Estimates, from a fitted model

ML-estimated direct gap E_g^d [electronvolts]:
Sr0.24Ba0.76TiO3: 3.63
Li₅Sr₂As₃: 2.30
GeS₀.₂₇Se₀.₇₃: 1.30
Ca2OsO4: 0.90
Sn₀.₉₉Sr₀.₀₁O: 2.67
FeV₂O₆: 1.77
SiC₄N₄: 6.45
GaP₀.₉₁Bi₀.₀₉: 1.79
Ge₀.₆Pt₀.₄S: 1.59
Br₂O₃ (P2₁/m, No. 11): 3.37
Ta₀.₅Hf₀.₂N₀.₅O₁.₈: 3.27
Ga0.0005Sn0.009Si0.0455Ge0.945: 0.90
IrB₃P₃: 1.89
GeS₀.₇Se₀.₃: 1.45
Li2Ta4O11: 4.42
ZnAs₂S₄: 2.39
Cd0.49Zn0.51O: 2.40
TbPdO₃: 1.56
Rb₄Li₂Se₂S: 3.40
Ga₀.₉₈Fe₁.₀₂O₃: 2.77
Mn₂NCl: 2.74
Si₀.₉₉₉C₀.₀₀₁: 2.70
Gd3.19Sc0.81S6: 1.95
Y₆Co₂HgSe₁₂: 1.01